Estimated by a model fitted to DFT

ZnTe (F-43m), Ge migration by the interstitial mechanism, zinc-blende, charge +2 by surrogate DFT-HSE06 => migration barrier 1.09 eV
3C-silicon carbide, interstitial vanadium diffusion, charge state +3 by ML-estimated DFT-HSE06 => migration barrier 2.84 eV